Learned estimates of DFT results for possibly hypothetical materials.

With ML-r2SCAN, we obtain for CaRu2AgN (calcium ruthenium silver nitride) (Cmcm, orthorhombic) an atomic volume of 15.6 Å³/atom. Calculations on CsWVO6 (cesium tungsten vanadium oxide) (P21/c, monoclinic) with ML-r2SCAN yield an atomic volume of 16.0 Å³/atom. Calculations on the Sr-Hf-Cu-Rh compound Sr3HfCu3Rh9 (P63/mmc, hexagonal) with ML-r2SCAN yield an atomic volume of 17.2 Å³/atom. With ML-r2SCAN, we obtain for Nb3Sr8Au (P3m1) an atomic volume of 40.7 Å³/atom.